Estimates from a network trained on simulations for real and hypothetical materials (not calculations)

With ML-r2SCAN+U on a learned potential's paths, we obtain for Fe vacancy diffusion in iron(II) tantalate (FeTa2O6) in Pbcn, no. 60 (ion charge: 2, path: the easiest) an E_mig of 1.5 eV.